| Formula | Symmetry | Functional | Remark | Result |
|---|---|---|---|---|
| Zn2GaSbO6 | R3 | ML-HSE06 | - | high-frequency relative permittivity 4.00 |
| Mg₂NF(001) (I4₁/amd) on Ca₂Ge(100) (Pnma), fit 2 | - | ML-r2SCAN+rVV10 with HSE06 band edges | - | valence-band offset (Mg₂NF minus Ca₂Ge) -2.60 eV |
| non-crystalline Se₀.₆₆Ge₀.₁₉Sb₀.₀₉As₀.₀₆ | - | ML-r2SCAN+rVV10 | a learned potential made the glass | mass per unit volume 4.39 g/cm³ |
| C₁₃H₁₂AlCl₃O₂ | P1̄, no. 2 | ML-r2SCAN+rVV10 | - | hole effective mass 9.3 mₑ |
| Ho(TeO₃)Cl (010) | Pnma, no. 62 | ML-r2SCAN+rVV10 | 4f levels left out | E_vac − E_VBM 7.39 eV |
| HfNb3Zn4Hg4 | P3m1 | ML-r²SCAN | - | plasma frequency 3.11 eV |
| AgCr₆Se₈ (101̄1) | R3̄, no. 148 | ML-r²SCAN | - | OH adsorption energy using the regularized-restored SCAN (r²SCAN) functional -0.24 eV |
| rutile-structured TiO₂(100)/NiAl(110) interface | - | ML-r2SCAN+rVV10 with HSE06 band edges | - | n-type SBH 0.29 eV |
| Cd₄TeSeS₂ (102) | I4̄2m, no. 121 | ML-r2SCAN+rVV10 | - | surface energy per unit area 0.46 J m-2 |
| Ti₅Co₄Rh (110) | P4/mmm, no. 123 | ML-r²SCAN | - | work function Φ 4.22 eV |
| H21C23N5O7 | P-1 | ML-r2SCAN+rVV10 | - | hole effective mass 11.2 mₑ |
| PbHf0.75Sn0.25O3/PbTiO3 on SrTiO3(001) | - | an ML model of a dielectric-dependent hybrid+SOC | this method failed a lab check | conduction-band offset (PbTiO₃ minus PbHf₀.₇₅Sn₀.₂₅O₃) -0.40 eV |